# Values estimated by a neural network for possibly hypothetical materials

orthorhombic Cd3Se2Te [Cmc21] was studied in ML-r2SCAN+rVV10, where its bulk modulus B equals 49.6 GPa. orthorhombic Zr5B4 [Pmmm] was studied in ML-r2SCAN, where its average linear thermal expansivity at T = 300 K equals 6.4 10⁻⁶/K. Within ML-r2SCAN and r2SCAN+rVV10, tetragonal CaIn2Te4 [I422] is found to have a clamped-ion dielectric permittivity ε(∞) of 9.1. the Pt(F) alloy at 650 K was studied in ML-r2SCAN, where its segregation free energy at grain boundaries (ΔF_seg) equals -0.62 eV. Ca4SnSe3 [Cmmm] was studied in ML-r2SCAN+rVV10, where its elastic shear modulus equals 30.9 GPa. A dilute Ti solute in Sb [R-3m] was studied in ML-r2SCAN+rVV10, where its solution energy referenced to the solute's elemental chemical potential equals 0.70 eV. a hexagonal PtSn(10-10)/hexagonal InGaO3(10-12) Schottky contact was studied in ML-r2SCAN+rVV10 with HSE06 band edges (remark: this method failed a lab check), where its Schottky barrier height for electrons equals -0.16 eV. hexagonal BiSbSe2S [P63mc] was studied in ML-r2SCAN+rVV10, where its elastic shear modulus equals 19.4 GPa. Within ML-r2SCAN+rVV10 with HSE06 band edges, Ir(001) in contact with YF3(001) is found to have a Schottky barrier height for electrons of 4.98 eV. Within ML-r2SCAN, Ba9Sn3O2 [P-3m1] is found to have a formation energy from the elements of -1.29 eV atom⁻¹. Within ML-r2SCAN+rVV10, amorphous Si69Ni31 oxide (remark: a learned potential made the glass) is found to have a mass density of 2.75 g/cm^3. the Al0.5Ga0.5As0.125Sb0.875–GaP heterointerface on a (110) GaSb substrate was studied in ML-HSE06 + SOC (remark: this method failed a lab check), where its valence band offset (Al0.5Ga0.5As0.125Sb0.875 relative to GaP) equals 0.23 eV.